Predictions of a model fitted to DFT for real and hypothetical materials (not first-principles results)

Calculations on GaMn₂Sn₃ (Ama2) with ML-DFT-r2SCAN yield a Poisson ratio of 0.219. Calculations on TiCr2O6 (C2/m) with ML-r2SCAN+U yield a Poisson ratio of 0.303. With ML-DFT-r2SCAN, we obtain for CuGa₃In₂Ti₃ (P-62m) a Poisson ratio of 0.291. Calculations on CSc₃ (R-3m) with ML-DFT-r2SCAN yield a Poisson ratio of 0.282. With ML-r2SCAN+U, we obtain for CoF₅Sr (C2/m) a Poisson ratio of 0.342. Calculations on NiPTa (Pnma) with ML-DFT-r2SCAN yield a Poisson ratio of 0.313. With ML-r2SCAN+U, we obtain for AsBMn₄O₁₁Ti (R3m) a Poisson ratio of 0.332. With ML-DFT-r2SCAN, we obtain for O₁₆PbPt₇ (Immm) a Poisson ratio of 0.332. With ML-DFT-r2SCAN, we obtain for NbZn₂ (I4₁/amd) a Poisson ratio of 0.287. Calculations on YMg2Ag (Cmcm) with ML-DFT-r2SCAN yield a Poisson ratio of 0.331. Calculations on BTe (P4/m) with ML-DFT-r2SCAN yield a Poisson ratio of 0.192. Calculations on IrSbTi (P4/nmm) with ML-DFT-r2SCAN yield a Poisson ratio of 0.333.